Estimates, from a fitted model

ML-estimated thermal expansion coefficient α [10⁻⁶/K]
Cr$_3$N | 10
SnTeF$_{10}$ | 25
Be$_3$(SbO$_4$)$_2$ | 7.2
CeGeO4 | 5.9
Dy$_4$Ge$_3$S$_{12}$ | 10
orthorhombic Gd$_2$Co$_3$Ge$_4$ (Cmce, #64) | 12
Rb$_3$Pr$_2$Cr$_3$Br$_5$O$_{11}$ | 22
Rb6Te4Hg | 28